These calculated values have been blurred a little, so none is exact.

We consider a defect pair of Zn at the Ga position and a Sb vacancy defect (Zn_Ga–Vac_Sb) in zinc-blende GaSb (F-43m) (remark: the host may rearrange around Zn_Ga–v_Sb(-2); v_Sb(-1) can rearrange into a lower defect; v_Sb can rearrange into a lower defect), for which the approximate r2SCAN binding energy of the complex (positive means attraction) for Zn_Ga^{-1} + Vac_Sb^{-1} → (Zn_Ga–Vac_Sb)^{-2} is about 0.16 eV.
The entry for PtSSe on PtTe2 (remark: this method failed a lab check: barrier for holes) records the approximate r2SCAN+rVV10 with HSE06 band edges band offset VBM(PtTe2) − VBM(PtSSe) as about 0.83 eV.
For a Σ3(111) grain boundary in Cu with a vacancy at the compressed site (3-fold supercell), the approximate r2SCAN per-defect segregation energy is -0.1 eV.
Our approximate r2SCAN+rVV10 with HSE06 band edges estimate of the band offset VBM(Ca4Al6O13) − VBM(Ge) for Ca4Al6O13(100)/Ge(100) is about -3.84 eV.
Estimated band offset CBM(SnSe) − CBM(BiOI) for a bilayer with SnSe on top of BiOI (remark: unreliable, as it has next to no gap) (approximate r2SCAN+rVV10 with HSE06 band edges): 1.6 eV.
For carbon occupying the arsenic site at the boundary between the Al0.5Ga0.5As layer and the underlying GaAs(001) (1.56 x 10^14 cm^-2), the approximate HSE06 dopant energy in bulk Al0.5Ga0.5As relative to bulk GaAs is about -0.24 eV.
For a Σ3(111) molybdenum grain boundary containing a compressed-site vacancy, the per-defect segregation energy at the approximate HSE06 (Ansatz, on a learned potential's structure, mesh ang: 23) level of theory is -3.18 eV.
Going by approximate HSE06 (VASP, unrelaxed), the E_seg relative to the bulk for S for Si in plane 2 (site 1, with 3 Ge and 1 Si as neighbours) at a contact of amorphous Ti0.50(Si,Ge)0.50 on Si0.5Ge0.5, sample 10 should be about -1.44 eV.
